{"formula": "AlZr/amorphous HfSiO4, with 2 O/nm² at the interface", "xc": "ML-DFT (r2SCAN)", "remark": "a learned potential made the glass; this method failed a lab check", "EWF [eV]": 4.0}
{"formula": "Hf6Si", "sg": "Cmcm", "xc": "ML-DFT (r2SCAN)", "E_f [eV atom⁻¹]": -0.2}